README: all listed values are machine-learned estimates of what the stated method would give and should not be cited as calculations or measurements. Some random noise has been added.

ML-HSE06 puts the interstitial trapping energy for an interstitial Pd atom bound to a vacant site bordered by one Bi in substitutional positions in silicon (remark: all defects neutral) at 3.27 eV.
The binding energy (separated minus paired, all defects neutral) obtained with ML-HSE06 for a pair of adjacent defects in Ge (Fd-3m) comprising one In atom in place of a host Ge atom and a substitutional Nb atom is 0.5 eV.
The short answer is that the ML-r2SCAN segregation energy (minimum dopant energy over interface sites minus its energy within the semiconductor) for the W_i defect at the interface that SiGe(001) forms with FeB4 (remark: an idealized interface) is -2.5 eV.
For the separation energy per unit area (after relaxation, impurity kept on the side that minimizes the energy) for ZrO2(-111) (baddeleyite structure) coated with Ni(001), with S impurities at 6.8e14 cm⁻² at the boundary (remark: this method failed a lab check: a work of adhesion's change between two substrates), the ML-r2SCAN+rVV10 value is 0.8 J/m².
The ML-r2SCAN result for the interface segregation energy (referenced to the dopant inside the semiconductor, negative if the best interface site attracts it) of Be occupying one Si site where Pt2Ge meets Si(111) (remark: an idealized interface) is -2.1 eV.
Estimated work of adhesion (energy per area to part the interface into relaxed surfaces, leaving the impurity where the energy is lower) for the interface between Pt(111) and rutile-type TiO2(110) containing a sheet density of 7.8e14 B atoms per cm² (remark: this method failed a lab check: a work of adhesion's change between two substrates) (ML-r2SCAN+rVV10): 2.32 J/m².
ML-HSE06 | the first-neighbour pair formed by an extra Nb atom between lattice sites and the Ni interstitial in monoclinic ZrO2 (remark: all defects neutral) | pair binding energy | -0.21 eV
Using ML-HSE06, we find that the association energy (energy released on pairing, with all species neutral) for the nearest-neighbour configuration of substitutional N on the As site and Be occupying one Ga site in InGaAs2 is about 0.3 eV.
In ML-r2SCAN+rVV10, the separation energy per unit area (after relaxation, impurity kept on the side that minimizes the energy) associated with a layer of TiN(001) on a substrate of Ru-ended RuSi(111) (caesium chloride structure) with an amount of Cl equivalent to 0.57 ML sandwiched between them (remark: this method has passed no lab check, and failed one on pairs that react) is about 1.7 J/m2.
What does ML-r2SCAN give for the dopant segregation energy of the Na interstitial placed at the Ti5Ge3 (Mn5Si3 type)-on-SiGe(110) interface (remark: an idealized interface)? -0.61 eV.
For the S-on-Si substitution at the interface that Si(001) forms with Ti (remark: an idealized interface), the segregation energy per atom (most stable interface position minus a position inside the semiconductor) at the ML-r2SCAN level of theory is -2.6 eV.
For the relaxed interfacial work of separation of the TiN(001)/TiSi2(111) (C49 structure) interface after the addition of 5.8e14 atoms/cm² of Al (remark: this method has passed no lab check, and failed one on pairs that react), ML-r2SCAN+rVV10 yields 1.6 J/m2.
When interstitial O with the Ta_i defect as its nearest neighbour in Si3N4 (P63/m) (remark: all defects neutral) is treated with ML-HSE06, the pairwise binding energy is 5.7 eV.
The neutral binding energy (referenced to the two isolated neutral defects, positive if pairing is favoured) that ML-HSE06 assigns to substitutional Ru on the Si site and an interstitial Hf atom side by side in SiGe, ordered as zinc blende (the real alloy is random) is 2.0 eV.
